A fitted model's guesses for real and hypothetical materials (not simulated directly):

When the (11-20) surface of Cd4HfO6 (R-3c) (from the bulk band edges) is calculated with ML-HSE06, the VBM depth below vacuum is 6.3 eV.
We ran ML-HSE06 on the (121) surface of terbium metaborate (Ibam) (from the bulk band edges) (remark: 4f levels left out) and found that its VBM depth below vacuum is 8.1 eV.